Estimated by a model fitted to DFT

When cubic ScAl3(110) on a rhombohedral Ba3As2O8(0001) substrate is calculated with ML-estimated r2SCAN+rVV10 (remark: this method failed a lab check: work of separation), the work of separation is 0.65 J/m2.
We ran ML-estimated r2SCAN+rVV10 on Pmmn Cu3Al(001) on R-3m PdCoO2(0001) and found that its work of separation is 4.76 J/m2.
We ran ML-estimated r2SCAN+rVV10 on tetragonal Mo5Ge3(101) on a tetragonal MoO2(101) substrate and found that its work of separation is 2.76 J/m2.
When P63/m Nb3Te4(10-10) on I-4 Cu2ZnSnS4(001) is calculated with ML-estimated r2SCAN+rVV10 (remark: this method failed a lab check: work of separation), the work of separation is 1.03 J/m2.